Rb2AgScF6 [Fm-3m] by ML-r²SCAN+SOC -> spin-splitting parameter α of the conduction band 0.0000 eV Å
Fe<sub>2</sub>W<sub>2</sub>MoO<sub>12</sub> [P-1] by ML-r²SCAN+U -> energy change from FM to the most stable non-FM ordering -16 meV per magnetic atom
In<sub>2</sub>GeZn<sub>16</sub> [R3m] by ML-DFT (r2SCAN) -> spectral reflectance R(λ) at 633 nm 80.5 %
KCa<sub>4</sub>Ni<sub>15</sub> [P4/mmm] by ML-DFT (r2SCAN) -> saturation magnetic polarisation J<sub>s</sub> 0.222 T
Ca2InSn [P21/m] by ML-DFT (r2SCAN) -> DOS at the Fermi level (SOC included) 0.397 per eV per atom
Ba<sub>3</sub>Sr<sub>2</sub>AgP [Immm] by ML-DFT (r2SCAN) -> density of states at the Fermi level 0.644 per eV per atom
Mn<sub>6</sub>Pd<sub>7</sub>Al<sub>5</sub> [P-62m] by ML-DFT (r2SCAN) -> interband ε<sub>2</sub> at 3 eV 11.5
MgNb2Ru2O8 [P21212] by ML-r²SCAN+U -> maximum atomic magnetic moment μ<sub>max</sub> 0.71 μ_B
Rb(H<sub>3</sub>PS<sub>4</sub>)(H<sub>2</sub>PS<sub>4</sub>) [P2<sub>1</sub>/c] by ML-hybrid DFT (HSE06) -> predicted minimum vertical gap between the valence and conduction bands 3.73 eV
La<sub>3</sub>NiIn<sub>11</sub> [P4/mmm] by ML-DFT (r2SCAN) -> spectral reflectance R(λ) at 550 nm 70.0 %
Ca2AlSi3 [Imm2] by ML-DFT (PBEsol) -> modulus of elasticity 94 GPa
KCr4Se8 [R-3m] by ML-DFT (r2SCAN) -> average volume per atom 26.4 Å³/atom
Sn(100) on a MgF<sub>2</sub>(110) substrate by ML-r²SCAN+rVV10 (remark: this method failed a lab check) -> min(W<sub>sep</sub>, 2γ_metal) 0.345 J/m²
Zr6C4Bi [Cmcm] by ML-DFT (r2SCAN) -> ε″(633 nm) 14.2
NaAcS<sub>2</sub> [R-3m] by ML-DFT (r2SCAN) -> hole DOS effective mass 5.3 m_0
Cs<sub>3</sub>NbF<sub>8</sub> [Cm] by ML-DFT (r2SCAN) -> hole DOS effective mass 20.1 m_0
La<sub>2</sub>AuZn<sub>7</sub> [P-4m2] by ML-DFT (r2SCAN) -> average sound velocity 1.81 km s⁻¹
LiAlIn2Ag2S6 [P-1] by ML-r²SCAN shifted to the HSE06 gap+SOC -> real part of the complex refractive index at 589 nm 2.48
FrLu(SO<sub>4</sub>)<sub>2</sub> [P31m] by ML-DFT (r2SCAN) -> ΔE(VB1–VB2) 0.001 eV
Cd3GaBi2 [C2/m] by ML-r²SCAN+rVV10 -> ε″(633 nm) 33.1
Sm<sub>3</sub>Ga<sub>2</sub>RhO<sub>9</sub> [P-3m1] by ML-hybrid DFT (HSE06) (remark: 4f levels left out) -> predicted E<sub>g</sub> (with SOC) 3.48 eV
Sr<sub>2</sub>IrGa [P2<sub>1</sub>/m] by ML-DFT (r2SCAN) -> density of states at the Fermi level 0.514 per eV per atom
Ca<sub>2</sub>MnGaN<sub>6</sub> [P2<sub>1</sub>/c] by ML-DFT (r2SCAN) -> interband ε<sub>2</sub> at 5 eV 3.93
YCu<sub>2</sub>MgO [Pm] by ML-DFT (r2SCAN) -> Drude plasma energy (maximum over directions) 5.09 eV